Machine-learning estimates, not calculations

Task: estimate the estimated HSE06 result for Mn_i(+2) in TiO2 (rutile).
Answer: energy barrier for diffusion (excluding formation) 1.06 eV

Q: What does estimated r2SCAN give for interstitial Fe diffusion in InGaZnO4 [P2/m] (ordered crystalline, charge +1)?
A: The migration barrier is 0.44 eV.

Task: estimate the ML-predicted r2SCAN result for interstitial Au diffusion in BeO [P63mc] (wurtzite, charge -1).
Answer: activation energy for migration 1 eV

Task: estimate the estimated r2SCAN result for Sc substituting Si and migrating via a Si vacancy with charge -1 in 4H-SiC.
Answer: hopping barrier for long-range diffusion 4.35 eV

Q: What does ML-estimated r2SCAN give for interstitial platinum diffusion in ZrSiO4 [I41/amd] (zircon-type, charge +2)?
A: The migration barrier is 1.06 eV.

Q: What does ML-r2SCAN give for interstitial antimony diffusion in GeO2 [P42/mnm] (rutile, charge +5)?
A: The kinetic barrier to long-range diffusion is 2.08 eV.

Task: estimate the ML-predicted r2SCAN result for the S_P-V_P pair carrying total charge -2 in InP (zinc-blende).
Answer: migration barrier 2.4 eV

Q: What does estimated HSE06 give for rhenium migration by the interstitial mechanism in MoS2 [P63/mmc] (bulk 2H, charge 0)?
A: The migration barrier is 1.45 eV.